A fitted model's guesses for possibly hypothetical materials (not calculations)

[ML-r2SCAN+rVV10] orthorhombic LaRh (111) on TiSi2-type RuAl2 (111) (remark: this method failed a lab check): work of separation (WoS) = 2.68 J/m^2
[ML-HSE06 + SOC] GaN/In0.125Al0.625Ga0.25N on CdTe(10−10) (remark: this method failed a lab check): VBM of GaN relative to In0.125Al0.625Ga0.25N = 0.27 eV